Formula  Space group  Method  Vibrational free energy (600 K) [meV/atom]
Ti3TaP4  Pm-3m  ML-r2SCAN  -98
CoAl$_{4}$La$_{2}$O$_{10}$  Imm2, no. 44  ML-r²SCAN+U  -26
U2PtC3S3  I4/mmm  ML-r2SCAN  -91
Al$_{2}$V$_{4}$MoO$_{13}$  Cmme, no. 67  ML-r²SCAN+U  -9
Sm2MgS4  Fd-3m  ML-r2SCAN  -141
Ca$_{3}$Hf$_{3}$Cr$_{5}$Sb$_{3}$O$_{27}$  P4$_{2}$nm, no. 102  ML-r²SCAN+U  -32
Fe3Mo2O7  Imma  ML-r2SCAN  -47
KHg$_{2}$AlS$_{4}$  I222, no. 23  ML-r²SCAN+rVV10  -175